# A fitted model's guesses for real and hypothetical materials

When the single-layer BiOI/TaSe₂ interface is calculated with ML-r²SCAN+rVV10, the work per unit area to rigidly separate the interface is 0.24 J m-2.
We ran ML-r²SCAN+rVV10 on the single-layer GaS/Nb(110) interface and found that its work per unit area to rigidly separate the interface is 4.65 J m-2.
We ran ML-r²SCAN+rVV10 on the single-layer antimonene/Ga(010) interface and found that its work per unit area to rigidly separate the interface is 0.97 J m-2.
When the single-layer PdS₂/Zn(10-10) interface is calculated with ML-r²SCAN+rVV10, the work per unit area to rigidly separate the interface is 0.44 J m-2.
When the single-layer PtTe₂/TaS₂ interface is calculated with ML-r²SCAN+rVV10, the work per unit area to rigidly separate the interface is 0.36 J m-2.
When the single-layer Sb₂Te₃/Ru(10-11) interface is calculated with ML-r²SCAN+rVV10, the work per unit area to rigidly separate the interface is 3.01 J m-2.
When the single-layer Bi₂Se₃/Rh(111) interface is calculated with ML-r²SCAN+rVV10, the work per unit area to rigidly separate the interface is 1.67 J m-2.
When the single-layer PdSe₂/Al(100) interface is calculated with ML-r²SCAN+rVV10, the work per unit area to rigidly separate the interface is 3.68 J m-2.
We ran ML-r²SCAN+rVV10 on the single-layer α-In₂Se₃ (octahedral In down)/TiN(100) interface and found that its work per unit area to rigidly separate the interface is 1.04 J m-2.
When the single-layer WS₂/Ag(110) interface is calculated with ML-r²SCAN+rVV10, the work per unit area to rigidly separate the interface is 0.70 J m-2.
When monolayer GaS on Fe(110) is calculated with ML-r²SCAN+rVV10, the work per unit area to rigidly separate the interface is 1.14 J m-2.
We ran ML-r²SCAN+rVV10 on the single-layer phosphorene/graphite interface and found that its work per unit area to rigidly separate the interface is 0.34 J m-2.
When the single-layer HfSe₂/Ta₂Se interface is calculated with ML-r²SCAN+rVV10, the work per unit area to rigidly separate the interface is 0.38 J m-2.
When the single-layer MoTe₂/Au(111) interface is calculated with ML-r²SCAN+rVV10, the work per unit area to rigidly separate the interface is 0.77 J m-2.
We ran ML-r²SCAN+rVV10 on the single-layer WSi₂N₄/Nb₂CS₂ interface and found that its work per unit area to rigidly separate the interface is 0.34 J m-2.
We ran ML-r²SCAN+rVV10 on the single-layer GaSe/Au(111) interface and found that its work per unit area to rigidly separate the interface is 0.50 J m-2.
We ran ML-r²SCAN+rVV10 on the single-layer GaTe/Mg(10-10) interface and found that its work per unit area to rigidly separate the interface is 0.32 J m-2.
We ran ML-r²SCAN+rVV10 on the single-layer h-BN/Nb₂CS₂ interface and found that its work per unit area to rigidly separate the interface is 0.30 J m-2.
We ran ML-r²SCAN+rVV10 on the single-layer GaTe/CoSi₂(111) interface and found that its work per unit area to rigidly separate the interface is 0.33 J m-2.
When the single-layer MoSi₂N₄/Pt₃Sn(111) interface is calculated with ML-r²SCAN+rVV10, the work per unit area to rigidly separate the interface is 0.47 J m-2.
We ran ML-r²SCAN+rVV10 on monolayer MoS2 on RhTe2 and found that its work per unit area to rigidly separate the interface is 0.31 J m-2.
When the single-layer SnS/Pd(111) interface is calculated with ML-r²SCAN+rVV10, the work per unit area to rigidly separate the interface is 2.01 J m-2.
We ran ML-r²SCAN+rVV10 on the single-layer ZrSe₃/Sn(100) interface and found that its work per unit area to rigidly separate the interface is 0.69 J m-2.
When monolayer WSSe (S side down) on Au(111) is calculated with ML-r²SCAN+rVV10, the work per unit area to rigidly separate the interface is 0.59 J m-2.